# Approximate values from a learned model for materials that may not exist

Calculations on orthorhombic Y2Sr2C7 (space group Pna2_1) with ML-r2SCAN yield a c-axis hole effective mass of 1.50 m0.
Calculations on orthorhombic CdCs2Te2 (space group Ibam) with ML-r2SCAN+rVV10 yield a c-axis hole effective mass of 1.62 m0.
With ML-r2SCAN+rVV10, we obtain for trigonal Ru3SeIBr6 (space group P3m1) a c-axis hole effective mass of 7.0 m0.
Calculations on tetragonal PtNa2Br4 (space group I4/mmm) with ML-r2SCAN+rVV10 yield a c-axis hole effective mass of 3.2 m0.